These calculated values have been blurred a little, so none is exact

Formula & Case & Theory & Position of the -2/-3 level above the VBM [eV] \\
\hline
monoclinic ZrO2 & O vacancy as a nearest neighbour of an empty Zr lattice site & approximate HSE06 & 5.28 \\